Neural-network predictions for known or invented materials (not first-principles results)

Bi$_2$Ga$_2$RaO$_7$ [C2/c, No. 15] (at 300 K) was studied in ML-r²SCAN, where its isotopically pure lattice thermal conductivity equals 1.36 W/(m K).

Within ML-HSE, Na$_2$Cu$_2$As$_2$O$_7$Cl$_2$ [C2/c, No. 15] is found to have an electronic permittivity of 2.94.

tetragonal CuAlS$_2$(110) on top of orthorhombic Ba$_2$ZnAs$_2$(110), lattice match 2 was studied in ML-r2SCAN+rVV10 with HSE06 band edges, where its valence offset (film less substrate) equals -1.77 eV.

Within ML-r²SCAN, the Co–Mn exchange defect in MnCoNaO$_4$ [Pmmn, No. 59] (charge: 0) is found to have an energy to exchange two nearby atoms of 0.72 eV.

Ta$_4$TiB$_{10}$(0 2 1) surface [Cmmm, No. 65] was studied in ML-GGA-PBEsol, where its surface energy equals 2.62 J/m².

Within ML-r²SCAN, AlRu$_3$Nb$_2$ [P4/mmm, No. 123] is found to have an estimated band gap of 0.00 eV.

Within ML-r²SCAN, Hf$_5$Sc$_3$ [Pmm2, No. 25] is found to have a shear modulus of 52 GPa.

Within an ML model of an optimally tuned hybrid with spin-orbit coupling, Bi$_2$Cd$_3$Mg$_3$Te$_3$Se$_6$ [P2$_1$/c, No. 14] is found to have an estimated band gap of 1.55 eV.

C$_{12}$I$_{15}$N$_3$S$_2$ [Cc, No. 9] was studied in ML-r2SCAN+rVV10, where its electron effective mass equals 3.7 electron masses.

Within ML-r²SCAN, Sc$_2$Sr$_3$SO$_9$(0 0 1) surface [Immm, No. 71] is found to have a surface energy of 1.07 J/m².

the CaZr$_x$Ti$_{1-x}$O$_3$ (x = 0.25)/BiGaO$_3$ heterojunction, (001) orientation, at the in-plane lattice constant of Ba$_{0.5}$Pb$_{0.5}$TiO$_3$ was studied in an ML model of a dielectric-dependent hybrid + spin-orbit coupling (remark: this method failed a lab check), where its hole barrier from the first layer into the second equals -1.06 eV.

Ta$_2$C(0001) (anti-CdI2 structure) covered by Ni(001) was studied in ML-r2SCAN+rVV10 (remark: this method failed a lab check), where its work of separation equals 5.75 J/m².